# Values estimated by a neural network for possibly hypothetical materials (not simulated directly)

| Formula | Symmetry | Method | Result |
|---|---|---|---|
| Hf2RhAl3 | P63/mmc, hexagonal | ML-r2SCAN meta-GGA | inverse volume compressibility 149 GPa |
| BaKCu | Pbca, orthorhombic | ML-r2SCAN meta-GGA | calculated density 2.97 g/cm^3 |
| Y4PdNi2 | R-3m, rhombohedral | ML-r2SCAN meta-GGA | fraction of incident sunlight absorbed by an opaque specimen 43.1 % |
| Ba6Ge30TeSe12S2 | C2/m | ML-r2SCAN+rVV10 | cV(298 K) 0.289 J g⁻¹ K⁻¹ |